compound, symmetry, system, functional, ionisation energy [eV]
FrS₂AtO₈, C2/m, "(112̄) facet, from the bulk band edges", ML-hybrid DFT (HSE06), 8.02
Sc₂Ti₂O₇, C2/m, "(111) facet, from the bulk band edges", ML-DFT (r2SCAN), 7.04
Sr2CePtO6, Fm-3m, "(110) surface, from the bulk band edges", ML-hybrid DFT (HSE06), 6.55
Sr₃P₄, Fdd2, "(010) facet, from the bulk band edges", ML-r2SCAN+rVV10, 3.47